Machine-learning estimates, not calculations

Within estimated r2SCAN+rVV10, P-421c Pd4S(110) on C2/c Nb2O5(100) (remark: this method failed a lab check: work of separation) is found to have a work of separation of 1.26 J/m^2. Within estimated r2SCAN+rVV10, Mg(0001) on Si-terminated V₃Si(111) (A15 type) (remark: this method has passed no lab check, and failed one on pairs that react) is found to have a work of separation of 2.05 J/m^2. Within estimated r2SCAN+rVV10, the BAs(100) [F-43m]/Li₂AgSb(100) [F-43m] interface is found to have a work of separation of 1.3 J/m^2. the NiB(010) [Cmcm]/KZnF₃(100) [Pm-3m] interface was studied in estimated r2SCAN+rVV10 (remark: this method failed a lab check: work of separation), where its work of separation equals 1.04 J/m^2. Within estimated r2SCAN+rVV10, the YRh₂(100) [Fd-3m]/TiO₂(112) [I4₁/amd] interface (remark: this method failed a lab check: work of separation) is found to have a work of separation of 2.25 J/m^2. Fm-3m TiC(100) on I-42m Cu2CdSnTe4(101) was studied in estimated r2SCAN+rVV10 (remark: this method failed a lab check: work of separation), where its work of separation equals 0.91 J/m^2. the LuIr₂(111) [Fd-3m]/LiBr(100) [Fm-3m] interface was studied in estimated r2SCAN+rVV10 (remark: this method failed a lab check: work of separation), where its work of separation equals 0.87 J/m^2. the Ta₅B₆(010) [Cmmm]/CdTe(100) [F-43m] interface was studied in estimated r2SCAN+rVV10 (remark: this method failed a lab check: work of separation), where its work of separation equals 1.75 J/m^2. Within estimated r2SCAN+rVV10, the CuAlO₂(01-12) [R-3m]/Bi₁₂GeO₂₀(110) [I23] interface is found to have a work of separation of 0.62 J/m^2. Within estimated r2SCAN+rVV10, the Y₂BiO₂(101) [I4/mmm]/NdSe(100) [Fm-3m] interface is found to have a work of separation of 1.06 J/m^2. the TaNi₃(001) [Pmmn]/RbAlF₄(100) [P4/mbm] interface was studied in estimated r2SCAN+rVV10 (remark: this method failed a lab check: work of separation), where its work of separation equals 0.49 J/m^2. Within estimated r2SCAN+rVV10, the Bi₂O₂Se(112) [I4/mmm]/Ag₂ZnSiO₄(010) [Pc] interface is found to have a work of separation of 1.22 J/m^2. Within estimated r2SCAN+rVV10, the HfN(100) [Fm-3m]/CaMg₂As₂(0001) [P-3m1] interface (remark: this method failed a lab check: work of separation) is found to have a work of separation of 0.96 J/m^2. Within estimated r2SCAN+rVV10, Zn(0001) on Al₂SiO₅(001) (andalusite type) (remark: this method failed a lab check: a work of adhesion's change between two substrates) is found to have a work of separation of 0.55 J/m^2. Within estimated r2SCAN+rVV10, Fm-3m Ni(100) on P21/c Pd7Se2(001) is found to have a work of separation of 3.4 J/m^2. the TiRu(100) [Pm-3m]/V₃B₄(001) [Immm] interface was studied in estimated r2SCAN+rVV10, where its work of separation equals 7.13 J/m^2. the V₂C(010) [Pbcn]/BaAl₂O₄(0001) [P6₃22] interface was studied in estimated r2SCAN+rVV10 (remark: this method failed a lab check: work of separation), where its work of separation equals 2.48 J/m^2. Within estimated r2SCAN+rVV10, Fd-3m ZrW2(110) on Cc Cu2SiSe3(010) (remark: this method failed a lab check: work of separation) is found to have a work of separation of 3.57 J/m^2. P4/mmm FePd(101) on Fm-3m Co2FeSi(110) was studied in estimated r2SCAN+rVV10, where its work of separation equals 3.5 J/m^2. Pm-3m PaIr3(111) on P6/mmm YCu5(0001) was studied in estimated r2SCAN+rVV10, where its work of separation equals 4.13 J/m^2. Within estimated r2SCAN+rVV10, the Pt(100) [Fm-3m]/LaS(100) [Fm-3m] interface is found to have a work of separation of 3.27 J/m^2. Within estimated r2SCAN+rVV10, the NbAs(103) [I4₁md]/YMg(110) [Pm-3m] interface is found to have a work of separation of 2.46 J/m^2. Within estimated r2SCAN+rVV10, the Cu₂HgGeS₄(001) [I-42m]/Cu₂ZnSnS₄(001) [I-4] interface is found to have a work of separation of 1.05 J/m^2. the CuAu₃(110) [Pm-3m]/VN(100) [Fm-3m] interface was studied in estimated r2SCAN+rVV10, where its work of separation equals 1.73 J/m^2. the RuAl(111) [Pm-3m]/LaNi₂(100) [Fd-3m] interface was studied in estimated r2SCAN+rVV10, where its work of separation equals 3.94 J/m^2. the YZn(100) [Pm-3m]/MgI₂(01-11) [P-3m1] interface was studied in estimated r2SCAN+rVV10 (remark: this method failed a lab check: work of separation), where its work of separation equals 0.92 J/m^2. Within estimated r2SCAN+rVV10, P6/mmm SrPd5(10-10) on R-3m KErTe2(10-11) (remark: this method failed a lab check: work of separation) is found to have a work of separation of 1.47 J/m^2. Within estimated r2SCAN+rVV10, the SmRh(111) [Pm-3m]/GdSb(100) [Fm-3m] interface is found to have a work of separation of 2.13 J/m^2. the ZrB₂(10-11) [P6/mmm]/ThTe(111) [Pm-3m] interface was studied in estimated r2SCAN+rVV10, where its work of separation equals 2.35 J/m^2. Within estimated r2SCAN+rVV10, the Y₃Ge₅(010) [Fdd2]/YPO₄(100) [I4₁/amd] interface (remark: this method failed a lab check: work of separation) is found to have a work of separation of 0.89 J/m^2. the HfW₂(110) [Fd-3m]/TiN(100) [Fm-3m] interface was studied in estimated r2SCAN+rVV10, where its work of separation equals 3.18 J/m^2. Within estimated r2SCAN+rVV10, the VB₂(10-11) [P6/mmm]/ZnGa₂O₄(110) [Fd-3m] interface (remark: this method failed a lab check: work of separation) is found to have a work of separation of 1.54 J/m^2.